YAcN2 (Pna2_1, #33), Ac self-interstitial by ML-HSE06 (remark: further charges may be stable) => trap level Et − Ev (+/0) 2.1 eV
GaSiNbO6 (P-42_1m, #113) by ML-HSE06 => predicted E_gap 3.7 eV
AgNb/zirconia interface by ML-r2SCAN (remark: a learned potential made the glass) => unrelaxed work of adhesion 0.9 J/m2
Ba2BiZnO6(210) surface (Fm-3m, #225) by ML-r2SCAN => surface energy per unit area 0.8 J/m2